Estimates, from a fitted model

# ML-estimated fundamental band gap [eV]; ML-estimated bulk modulus B [GPa]; ML-estimated Debye θ [K]; ML-estimated volume per atom [Å³]; ML-estimated shear modulus [GPa]
CuNa2O7V2 = 2.0, 52, 370, 13.28, 23.5
YBiMo2O9 = 2.9, 74, 320, 14.29, 34.6
KZnSnSe3 = 1.9, 21.7, 170, 28.7, 12.3
Mg3P1.8As0.2 = 1.7, 60, 440, 21.4, 33.4
K0.84Na0.16AsSe2 = 1.9, 16.7, 160, 29.2, 9.2
Ca2FeTeN6 = 1.8, 60, 360, 15.46, 30.4
KCl0.92Br0.08 = 8.0, 17.9, 220, 31.6, 9.1
As0.5B1.5Se3 = 2.1, 16.1, 180, 23.3, 10.1
WSe1.5Te0.5 = 1.4, 50, 210, 21.6, 34.7
BaSe0.09O0.91 = 3.5, 67, 260, 22.7, 31.2
Al0.512La0.128In0.13Ga0.23N = 3.6, 163, 580, 12.33, 88
Cs0.1YAg0.9Te2 = 1.3, 41.0, 180, 29.9, 20.9
CaAgTa0.02V0.98O4 = 2.8, 80, 350, 13.92, 29.0
rhombohedral CsSn0.4Ge0.6Br3 (R3m) = 2.1, 15.9, 140, 37.0, 7.7
K2P2S6Pt = 2.2, 17.2, 190, 25.1, 8.8
tetragonal Na3CrClO4 (P4/nmm) = 3.0, 31.9, 320, 16.14, 15.5
Mn14.7Si26Pt0.3 = 0.66, 156, 710, 12.22, 120
tetragonal Lu0.7Yb0.3VO4 (I4_1/amd) = 3.6, 146, 410, 12.94, 56
CsY0.95La0.05Te2 = 2.4, 28.4, 170, 39.0, 17.0
Na1.9K0.1O (Fm-3m) = 3.4, 51, 480, 14.67, 29.0
Ba3Lu2(PS4)4 = 3.4, 32.9, 240, 24.6, 16.9
RbBaB5Se9 = 2.5, 21.1, 180, 24.6, 11.4
W0.2Mo0.8S2 = 2.0, 54, 300, 17.68, 40.9
Ga0.65Al0.35AgSe2 = 2.1, 54, 200, 24.2, 17.6
Ge1.95Si0.05Sb2Te4S = 0.66, 38.7, 190, 28.3, 19.2
SrZn1.99Be0.01Sb2 = 0.22, 48.0, 220, 27.0, 18.1
KDySiS4 = 3.5, 29.1, 240, 24.6, 16.2
Ba2.8Sr0.2Se3BrO8 = 4.4, 43.0, 250, 18.65, 21.4
CeY3Se6 = 1.2, 66, 250, 26.1, 30.3
Cd0.61Hg0.39Te = 0.58, 40.1, 150, 33.6, 14.6
Zn0.91Mn0.09S = 3.5, 76, 330, 19.90, 30.4
tetragonal S6Sm2W (P4_2/mnm) = 1.5, 67, 270, 21.9, 30.5